A fitted model's guesses for materials that may not exist (not simulated directly).

Q: What does ML-r2SCAN+U give for monoclinic NiCdNa₂F₆ (P2₁)?
A: The enthalpy of formation is -2.64 eV atom⁻¹.

Q: What does ML-r2SCAN give for rhombohedral In₃Ba₄Sb₂Te₂As (R32)?
A: The r2SCAN-calculated ε_inf is 9.7.

Q: What does ML-r2SCAN give for monoclinic Ni₄YbAs₂ (C2)?
A: The ħω_p is 2.12 eV.

Task: estimate the ML-r2SCAN+rVV10 result for Cr₂AlC(0001) [P6₃/mmc] on ZrW₂(100) [Fd-3m] (remark: this method failed a lab check).
Answer: work of separation per unit area 5.11 J m-2

Q: What does ML-r2SCAN+rVV10 give for silicon hafnium zirconium oxynitride glass (Hf/(Si+Hf+Zr) = 0.39, Zr/(Si+Hf+Zr) = 0.22, N/(N+O) = 0.1) (remark: a learned potential made the glass)?
A: The density is 5.83 g/cc.

Task: estimate the ML-RPBE result for the (001) orthorhombic PdTi₂Si₃ surface (Amm2).
Answer: DFT-RPBE adsorption energy E_ads of O -0.08 eV

Task: estimate the ML-r2SCAN result for trigonal RhLiSe₂ (P-3m1).
Answer: enthalpy of formation -0.86 eV atom⁻¹

Q: What does ML-r2SCAN give for YP3O9·3H2O (P-6)?
A: The ε_∞ is 2.46.

Task: estimate the ML-r2SCAN result for amorphous Hf67Al22Mg11 oxide (remark: a learned potential made the glass).
Answer: ε(0) 16.4

Q: What does ML-r2SCAN+rVV10 give for Zn-In-Ga-Sn-O glass (cation ratio Zn:In:Ga:Sn = 57:25:12:6) (remark: a learned potential made the glass)?
A: The formation energy per atom (E_form) is -1.69 eV atom⁻¹.

Task: estimate the ML-r2SCAN result for In-W-Sn-O glass (cation ratio In:W:Sn = 38:32:30) (remark: a learned potential made the glass).
Answer: ε(0) 14.2

Task: estimate the ML-r2SCAN result for cubic InB₇As₈ (F-43m).
Answer: static relative permittivity 10.9

Task: estimate the ML-r2SCAN result for the (010) surface of Ce2HfGeN5 (Cmc21).
Answer: vacuum work function 3.38 eV

Q: What does ML-r2SCAN, quasi-harmonic to first order give for V8Cr3Si2N2 (P21)?
A: The average linear CTE at 300 K (r2SCAN) is 7.3 ×10⁻⁶ K⁻¹.

Q: What does ML-r2SCAN give for the (210) cubic Ir₃ZrB surface (Pm-3m)?
A: The surface energy σ is 2.36 J m-2.

Task: estimate the ML-r2SCAN+rVV10 result for Cu₂GeS₃(010) [Cc] on Y₂SiO₅(20-1) [C2/c] (remark: this method failed a lab check).
Answer: work of separation per unit area 0.97 J m-2

Task: estimate the ML-r2SCAN+rVV10 result for Si₀.₄₆₅B₀.₅₃₅:H glass (29 at.% H, mass density 2.141 g cm⁻³) (remark: a learned potential made the glass).
Answer: formation energy per atom (E_form) 0.16 eV atom⁻¹

Task: estimate the ML-r2SCAN result for Ge₂₅.₄Si₈.₆B₅.₁O₃₁N₂₉.₈ glass (remark: a learned potential made the glass).
Answer: ε(0) 8.3

Q: What does ML-r2SCAN+rVV10 give for triclinic In₂Bi₂H₁₂C₇N₁₀ (P-1)?
A: The modulus of elasticity in shear is 7.8 GPa.

Q: What does ML-r2SCAN with HSE06's shift give for Nb-doped ZrO₂ glass (24 cation % Nb) (remark: a learned potential made the glass; this method failed a lab check)?
A: The estimated E_Tauc is 4.43 eV.

Q: What does ML-r2SCAN give for Ca₂₄.₂Ta₁₆.₈O₄₄.₂N₁₄.₇ glass (remark: a learned potential made the glass)?
A: The ε(0) is 15.8.

Task: estimate the ML-r2SCAN result for orthorhombic GaY₃S₆ (Cmc2₁) (remark: without LO-TO splitting).
Answer: highest phonon wavenumber at q = 0 (without LO–TO splitting) 380 cm^-1

Q: What does ML-r2SCAN give for tetragonal Nb₂YbLiO₆F (I-4m2)?
A: The estimated energy band gap is 0.00 eV.

Q: What does ML-r2SCAN give for rhombohedral Al₃Ga₃Zn (R3)?
A: The bulk modulus K is 72 GPa.

Task: estimate the ML-r2SCAN result for Ti10FeTe20PPd3Pt4 (P4/mmm).
Answer: bulk modulus K 65 GPa

Q: What does ML-r2SCAN with hybrid band edges give for a film of a-Ta₀.₆Si₀.₄O₂.₃ on 3C-SiC (remark: a learned potential made the glass; this method failed a lab check)?
A: The electron injection barrier is 1.72 eV.

Q: What does ML-r2SCAN give for rhombohedral Sc₃YSe₆ (R3)?
A: The r2SCAN-calculated ε_inf is 8.1.

Task: estimate the ML-r2SCAN result for the (001) surface of SrAg3Au (P21/m).
Answer: surface energy σ 0.76 J m-2

Q: What does ML-r2SCAN, quasi-harmonic to first order give for Ta3Au2C2 (R-3m)?
A: The average linear CTE at 300 K (r2SCAN) is 7.8 ×10⁻⁶ K⁻¹.

Task: estimate the ML-r2SCAN+rVV10 with HSE06 band edges result for Pb(111) on Sr-ended SrZrO3(101) (orthorhombic perovskite structure).
Answer: E_c − E_F at the interface 2.16 eV

Q: What does ML-HSE06 give for monoclinic Ga₂InP₃ (Cc)?
A: The estimated energy band gap is 2.12 eV.

Task: estimate the ML-r2SCAN result for cubic InLu₃S₆ (Ia-3) (temperature: 300).
Answer: average lattice thermal conductivity κ_L at 300 K without isotope scattering (Boltzmann transport equation, r2SCAN) 3.6 W/m·K